MgAl2S4 [P1] by ML-r²SCAN => electronic permittivity by r2SCAN 4.21